Estimates, from a fitted model

Figure 3. Structure of Ta2Zn3Se8, whose ML-estimated band gap is 1.28 electron-volts.

<!-- Na0.08K3.92Hf3Se14 ML-estimated band-gap energy: 2.00 electron volts -->

CdCr1.84Fe0.16Se4: ML-estimated band gap = 1.1 eV

RbS4SiY    ML-estimated bandgap    3.3 eV